- BaIn₂Te₄ (P4/nbm, no. 125): ML-r2SCAN+rVV10 formation energy -0.96 eV per atom